# Machine-learning estimates (not calculations)

At the ML-r²SCAN+rVV10 level, Sr15Ca9Bi4Se30 [R-3m] (at 300 K) shows an isotopically pure lattice thermal conductivity of 2.8 W m⁻¹ K⁻¹.
According to ML-r²SCAN+rVV10, the Fe(110)/B-terminated ReB2(0001) interface (remark: this method failed a lab check) has a work of separation (WoS) of 4.2 J m-2.
At the ML-r2SCAN level, InZr2SiN5 [P4/ncc] shows an estimated band gap E_g of 1.3 eV.
According to ML-r²SCAN with HSE06 band edges, the Au3Cu–GaAs(100) interface (remark: this method failed a lab check) has an electron Schottky barrier of 0.8 eV.
At the ML-r2SCAN level, barium zinc fluoride (BaZnF4) [I4/mcm, no. 140] (at 300 K) shows an isotopically pure lattice thermal conductivity of 1.4 W m⁻¹ K⁻¹.
At the ML-r2SCAN level, dilute-limit Y incorporation in zirconium (Zr) [P6_3/mmc, no. 194] shows a ΔH_sol (elemental solute reference) of 0.4 eV.
At the ML-r2SCAN level, NbZr2N3 [Pnma, no. 62] shows a plasma frequency of 6.2 eV.
According to ML-r²SCAN+rVV10, tetragonal BaO2(001) grown on rhombohedral Sb2Te3(0001) (remark: this method failed a lab check) has a work of interfacial separation of 0.3 J m-2.
At the ML-r²SCAN+rVV10 with HSE06 band edges level, ML GeS in contact with CoSi2(111) (remark: this method failed a lab check) shows an electron Schottky barrier of 1.3 eV.
According to ML-r2SCAN, a neutral vacant Y site in Rh6Co2Sc5Y10 [R3m, no. 160] (Y-rich) has a defect formation enthalpy ΔH_f of 1.6 eV.
According to ML-r²SCAN+rVV10 with HSE06 band edges, the orthorhombic YSi(010)/cubic AlP(110) contact (remark: this method failed a lab check) has an electron Schottky barrier of 0.7 eV.
At the ML-r²SCAN+U level, TiCuGd2O6 [P2_1/c, no. 14] shows a shear modulus of 73 GPa.
According to ML-r²SCAN+rVV10 with HSE06 band edges, the Os(0001)/NaF(001) interface has an electron Schottky barrier of 4.8 eV.
At the ML-HSE06 level, AlGa3La4Sr4O16 [P1, no. 1] shows an estimated band gap E_g of 5.5 eV.
According to ML-r²SCAN+U and HSE06, TiFe3Bi3BaO12 [R3, no. 146] has an ε_∞ of 5.8.
According to ML-r²SCAN with HSE06 band edges, Cl replacing O in lanthanum vanadate (LaVO4) [P2_1/c, no. 14] (in the growth that favours it most) (remark: further charges may be stable) has a formation energy with the Fermi level at midgap of 0.9 eV.
At the ML-r²SCAN+D3 level, non-crystalline As51S32Ga17 (remark: a learned potential made the glass) shows an estimated band gap E_g excluding band-tail states of 1.5 eV.
According to ML-r²SCAN+rVV10, Sb7AsSe6S6 [Pmn21] has a bulk modulus B_0 of 27 GPa.
According to ML-HSE06, Cu13Ti4Ge3O14 [P6_322, no. 182] has an estimated band gap E_g of 0.0 eV.
At the ML-HSE06 level, non-crystalline Te61Sb35As4 (remark: a learned potential made the glass) shows an estimated band gap E_g excluding band-tail states of 1.2 eV.
According to ML-r2SCAN, the interface between crystalline Pd3Hf and HfO2, with 7 O/nm² at the interface (remark: a learned potential made the glass) has an unrelaxed work of separation of 4.1 J m-2.
According to ML-r²SCAN+rVV10, a (100)-oriented surface of CuO2C2N2 [P-1, no. 2] (from the bulk band edges) has an ionization potential of 7.0 eV.
According to ML-r²SCAN+rVV10, non-crystalline WO3-doped SiO2 (16 mol% WO3) (remark: a learned potential made the glass) has an elastic modulus of 57 GPa.
According to ML-r²SCAN+rVV10 with HSE06 band edges, a vacant Sr site in Pd2MgY2Sr8Se10 [P2_12_12_1, no. 19] (in the growth that favours it most) (remark: further charges may be stable) has a formation energy with the Fermi level at midgap of 1.0 eV.
At the ML-HSE06 with spin–orbit coupling level, the In0.1875Al0.4375Ga0.375As–MgS0.625Se0.1875Te0.1875 heterointerface, (001) orientation, at the in-plane lattice constant of GaAs (remark: this method failed a lab check) shows a conduction band step from In0.1875Al0.4375Ga0.375As to MgS0.625Se0.1875Te0.1875 of 0.2 eV.
At the ML-r2SCAN level, a (11-22)-oriented surface of Ga6Cu4Ca [P-6m2, no. 187] shows an electron work function of 4.1 eV.
According to ML-r2SCAN, dilute-limit Sb incorporation in face-centered cubic aluminum has a ΔH_sol (elemental solute reference) of 1.4 eV.
At the ML-HSE06 with spin–orbit coupling level, the Zn0.875Cd0.125O–Ga0.6875Al0.3125N heterointerface, (0001) orientation, at the in-plane lattice constant of AlN (remark: this method failed a lab check) shows a conduction band step from Cd0.125Zn0.875O to Al0.3125Ga0.6875N of 1.1 eV.
According to ML-r2SCAN, SnCdAg2Se3S [Pmmm, no. 47] (at 300 K) has an isotopically pure lattice thermal conductivity of 0.5 W m⁻¹ K⁻¹.
At the ML-r²SCAN+rVV10 with HSE06 band edges level, the Cu(001)/LiGaO2(010) interface shows an electron Schottky barrier of 1.7 eV.
According to ML-r²SCAN+rVV10, a (010)-oriented surface of cesium metatitanate (Cs2TiO3) [Cmce, no. 64] has an ionization potential of 3.8 eV.
At the ML-RPBE level, the (221) surface of Nb6PtAl [Pm-3] shows a ΔE_N (RPBE) of -2.3 eV.